Machine-learning estimates, not calculations

At the ML-predicted r2SCAN+rVV10 level, P63/mmc GaSe(0001) on Cc Cu2SiSe3(010) shows an ideal work of separation (W_sep) of 0.21 J m⁻².
At the ML-predicted r2SCAN+rVV10 level, cubic AuZn(111) covered by hexagonal Ti2AlC(0001) shows an ideal work of separation (W_sep) of 3.62 J m⁻².
At the ML-predicted r2SCAN+rVV10 level, F-43m GaN(110) on R-3c LaAlO3(10-14) shows an ideal work of separation (W_sep) of 2.4 J m⁻².
At the ML-predicted r2SCAN+rVV10 level, face-centered cubic Ag(111) covered by tetragonal Ta3B2(110) shows an ideal work of separation (W_sep) of 2.9 J m⁻².
According to ML-predicted r2SCAN+rVV10, zircon GdVO4(100) covered by A15 W(111) (remark: this method failed a lab check: work of separation) has an ideal work of separation (W_sep) of 2.3 J m⁻².
According to ML-predicted r2SCAN+rVV10, TiO2(101) (P4_2/mnm) covered by hexagonal Tm(0001) (remark: this method failed a lab check: work of separation) has an ideal work of separation (W_sep) of 3.27 J m⁻².
At the ML-predicted r2SCAN+rVV10 level, rhombohedral NaHoS2(0001) covered by ζ-Fe2N-type W2C(101) (remark: this method failed a lab check: work of separation) shows an ideal work of separation (W_sep) of 1.61 J m⁻².
At the ML-predicted r2SCAN+rVV10 level, Pm-3m NiAl(111) on Pm-3m SrMg(111) shows an ideal work of separation (W_sep) of 2.48 J m⁻².
According to ML-predicted r2SCAN+rVV10, rhombohedral B13C2(01-15) covered by cubic YMg(110) has an ideal work of separation (W_sep) of 3.69 J m⁻².
According to ML-predicted r2SCAN+rVV10, antifluorite Ir2P(100) covered by monoclinic Ni3Sn4(100) has an ideal work of separation (W_sep) of 3.91 J m⁻².
According to ML-predicted r2SCAN+rVV10, tetragonal GeO2(100) covered by tetragonal BaZrN2(001) has an ideal work of separation (W_sep) of 0.91 J m⁻².
According to ML-predicted r2SCAN+rVV10, P42/mnm CoGa3(100) on P63/mmc Zr(10-10) has an ideal work of separation (W_sep) of 3.48 J m⁻².
At the ML-predicted r2SCAN+rVV10 level, cubic AlAs(110) covered by orthorhombic PtSi(101) (remark: this method failed a lab check: work of separation) shows an ideal work of separation (W_sep) of 1.53 J m⁻².
At the ML-predicted r2SCAN+rVV10 level, B1 NaI(100) covered by delafossite PtCoO2(0001) (remark: this method failed a lab check: work of separation) shows an ideal work of separation (W_sep) of 1.36 J m⁻².
At the ML-predicted r2SCAN+rVV10 level, Fm-3m Pb(100) on P4/nmm AgLaOS(001) (remark: this method failed a lab check: work of separation) shows an ideal work of separation (W_sep) of 1.17 J m⁻².
At the ML-predicted r2SCAN+rVV10 level, orthorhombic ZrGe2(010) covered by trigonal Ag2F(10-10) shows an ideal work of separation (W_sep) of 2.35 J m⁻².